# Surrogate-model predictions for materials that may not exist (not calculations)

- orthorhombic CaAu2GeS4 (space group I222), Ge_{S} defect: ML-HSE06 (remark: further charges may be stable) (-1/0) thermodynamic transition level above the valence band edge 1.0 eV
- CaO (space group Fm-3m), Li on Ca's site: ML-DD-RSH-CAM (remark: further charges may be stable) (-1/0) thermodynamic transition level above the valence band edge 1.7 eV
- tetragonal ordered Mg0.5Zn0.5GeSb2 (space group I-4), Mg_{Ge} defect: ML-HSE06 (remark: further charges may be stable) (-1/0) thermodynamic transition level above the valence band edge 0.0 eV
- trigonal Se (space group P3_121), N_{Se} defect: ML-HSE06 (remark: further charges may be stable) (-1/0) thermodynamic transition level above the valence band edge 0.6 eV
- trigonal Cs2RbK6P3 (space group P-3m1), K_{P} defect: ML-HSE06 (remark: further charges may be stable) (-1/0) thermodynamic transition level above the valence band edge 1.1 eV
- monoclinic Rb3Y2ScO6 (space group C2/m), Rb_{Y} defect: ML-DD-RSH-CAM (remark: further charges may be stable) (-1/0) thermodynamic transition level above the valence band edge 2.0 eV
- HfO2 (space group P21/c), Si on Hf's site: ML-r²SCAN (remark: further charges may be stable) (-1/0) thermodynamic transition level above the valence band edge 4.5 eV
- orthorhombic RbMgPO4 (space group Pna2_1), V_{O} defect: ML-HSE06 (remark: further charges may be stable) (-1/0) thermodynamic transition level above the valence band edge 6.3 eV
- orthorhombic Ba5CaTe6 (space group Ibam), F_{Te} defect: ML-r2SCAN with HSE06 band edges (remark: further charges may be stable) (-1/0) thermodynamic transition level above the valence band edge 2.5 eV
- tetragonal ordered Ba0.5Sr0.5AgTeF (space group P4mm), V_{Te} defect: ML-r2SCAN with HSE06 band edges (remark: further charges may be stable) (-1/0) thermodynamic transition level above the valence band edge 2.1 eV
- In7CoO12 (space group C2/c), Mg on In's site: ML-HSE06 (remark: further charges may be stable) (-1/0) thermodynamic transition level above the valence band edge 0.6 eV
- trigonal Sc2O3 (space group P-3m1), N_{O} defect: ML-HSE06 (remark: further charges may be stable) (-1/0) thermodynamic transition level above the valence band edge 1.8 eV
- orthorhombic Ag2PSe3 (space group P2_12_12_1), Tl_{Se} defect: ML-DD-RSH-CAM (remark: further charges may be stable) (-1/0) thermodynamic transition level above the valence band edge 1.2 eV
- monoclinic C12H18B2Cl6S2 (space group C2/c), V_{H} defect: ML-DD-RSH-CAM (remark: further charges may be stable) (-1/0) thermodynamic transition level above the valence band edge 4.8 eV
- beta-NaFeO2-type MgSnN2, B_{Sn} defect: ML-HSE06 (remark: further charges may be stable) (-1/0) thermodynamic transition level above the valence band edge 1.0 eV
- tetragonal ScOF (space group P4/nmm), F_{i} defect: ML-r2SCAN with HSE06 band edges (remark: further charges may be stable) (-1/0) thermodynamic transition level above the valence band edge 1.2 eV
- Be2TeS (space group I-42d), Pd on Be's site: ML-HSE06 (remark: further charges may be stable) (-1/0) thermodynamic transition level above the valence band edge 1.4 eV
- orthorhombic Hg2ZnS3 (space group Cmc2_1), Li_{Hg} defect: ML-r2SCAN with HSE06 band edges (remark: further charges may be stable) (-1/0) thermodynamic transition level above the valence band edge 0.0 eV
- orthorhombic Sr3As4 (space group Fdd2), Pd_{As} defect: ML-DD-RSH-CAM (remark: further charges may be stable) (-1/0) thermodynamic transition level above the valence band edge 0.8 eV
- triclinic Ba2Na3In2Cu2AsS10 (space group P1), V_{Na} defect: ML-HSE06 (remark: further charges may be stable) (-1/0) thermodynamic transition level above the valence band edge 0.3 eV
- orthorhombic Cd2ZnTe2Se (space group Cmc2_1), Li_{Cd} defect: ML-HSE06 (remark: further charges may be stable) (-1/0) thermodynamic transition level above the valence band edge 0.0 eV
- triclinic Sb2OS2 (space group P-1), Zn_{Sb} defect: ML-r2SCAN+rVV10 with HSE06 band edges (remark: further charges may be stable) (-1/0) thermodynamic transition level above the valence band edge 0.3 eV
- orthorhombic MgSeO4 (space group Cmcm), C_{O} defect: ML-HSE06 (remark: further charges may be stable) (-1/0) thermodynamic transition level above the valence band edge 4.1 eV
- monoclinic MgMoO4 (space group P2/c), Au_{Mg} defect: ML-r2SCAN with HSE06 band edges (remark: further charges may be stable) (-1/0) thermodynamic transition level above the valence band edge 2.9 eV
- orthorhombic AgVO3·H2O (space group Pnma), Sr_{Ag} defect: ML-r2SCAN+rVV10 with HSE06 band edges (remark: further charges may be stable) (-1/0) thermodynamic transition level above the valence band edge 3.1 eV
- ZnAlPSe (space group R3m), Sr on Zn's site: ML-r2SCAN with HSE06 band edges (remark: further charges may be stable) (-1/0) thermodynamic transition level above the valence band edge 3.0 eV
- cubic RuNi (space group P2_13), Gd_{Ni} defect: ML-r2SCAN with HSE06 band edges (remark: further charges may be stable; 4f levels left out) (-1/0) thermodynamic transition level above the valence band edge 1.1 eV
- tetragonal ordered BeSn0.5Ge0.5As2 (space group I-4), C_{As} defect: ML-DD-RSH-CAM (remark: further charges may be stable) (-1/0) thermodynamic transition level above the valence band edge 0.0 eV
- orthorhombic Ba2InTiSe5 (space group Cmc2_1), K_{Ba} defect: ML-r2SCAN+rVV10 with HSE06 band edges (remark: further charges may be stable) (-1/0) thermodynamic transition level above the valence band edge 0.5 eV
- orthorhombic HfGeO4 (space group Cmmm), Cl_{O} defect: ML-HSE06 (remark: further charges may be stable) (-1/0) thermodynamic transition level above the valence band edge 4.0 eV
- B1 MgO, Cu_{Mg} defect: ML-r2SCAN with HSE06 band edges (remark: further charges may be stable) (-1/0) thermodynamic transition level above the valence band edge 4.0 eV